YNi2B2 in C2/c was studied in ML-r²SCAN, where its imaginary part of the interband dielectric function at 5 eV equals 7.18. Within ML-r2SCAN+rVV10, Li2NbSnSe4 in P2/m, #10 is found to have an imaginary part of the interband dielectric function at 5 eV of 9.7. Within ML-r²SCAN, Sr6MgGe5 in Fd-3m is found to have an imaginary part of the interband dielectric function at 5 eV of 5.72. Within ML-r²SCAN, Ca2AgAu3Ga4 in P-4m2, #115 is found to have an imaginary part of the interband dielectric function at 5 eV of 5.97. Within ML-r²SCAN, La4YbSc2Si2 in Cmcm, #63 is found to have an imaginary part of the interband dielectric function at 5 eV of 6.02. Ca2Pd6B in R-3m, #166 was studied in ML-r²SCAN, where its imaginary part of the interband dielectric function at 5 eV equals 5.67. La2Rh3AuGe4 in P-62m, #189 was studied in ML-r²SCAN, where its imaginary part of the interband dielectric function at 5 eV equals 8.47. SrPdAl3 in I4mm, #107 was studied in ML-r²SCAN, where its imaginary part of the interband dielectric function at 5 eV equals 5.01. Ba2O5Pt5 in P2/m, #10 was studied in ML-r²SCAN, where its imaginary part of the interband dielectric function at 5 eV equals 4.34. Within ML-r²SCAN, V8Pt2Se in C2/m, #12 is found to have an imaginary part of the interband dielectric function at 5 eV of 9.2. YFeRu2N in P4/mmm, #123 was studied in ML-r²SCAN, where its imaginary part of the interband dielectric function at 5 eV equals 8.7. Ba8NP5 in I-4, #82 was studied in ML-r²SCAN, where its imaginary part of the interband dielectric function at 5 eV equals 6.64. Within ML-r²SCAN, Zn3PdPt2Ga3 in P-62m, #189 is found to have an imaginary part of the interband dielectric function at 5 eV of 7.01. Nb2PdPt9 in P4/mmm, #123 was studied in ML-r²SCAN, where its imaginary part of the interband dielectric function at 5 eV equals 7.19. Hf2CuN in Cmcm, #63 was studied in ML-r²SCAN, where its imaginary part of the interband dielectric function at 5 eV equals 7.09. Within ML-r²SCAN, Mg2Zn16Ni10Au5 in Cmcm, #63 is found to have an imaginary part of the interband dielectric function at 5 eV of 6.47. Y2Pt6Ge in C2/m, #12 was studied in ML-r²SCAN, where its imaginary part of the interband dielectric function at 5 eV equals 7.66. MgCaPdZn in F-43m, #216 was studied in ML-r²SCAN, where its imaginary part of the interband dielectric function at 5 eV equals 3.83. Sr2YReO6 in Fm-3m, #225 was studied in ML-r²SCAN, where its imaginary part of the interband dielectric function at 5 eV equals 2.38. Within ML-r²SCAN, MgPdZn6 in C2/m, #12 is found to have an imaginary part of the interband dielectric function at 5 eV of 4.01. TiHf2Si in Cmcm, #63 was studied in ML-r²SCAN, where its imaginary part of the interband dielectric function at 5 eV equals 9.0. LaBiS in P4/nmm was studied in ML-r2SCAN+rVV10, where its imaginary part of the interband dielectric function at 5 eV equals 8.6. SrPd2Ge3 in I4/mmm, #139 was studied in ML-r²SCAN, where its imaginary part of the interband dielectric function at 5 eV equals 6.69. Y3Ni3Sn in C2/m was studied in ML-r²SCAN, where its imaginary part of the interband dielectric function at 5 eV equals 6.19.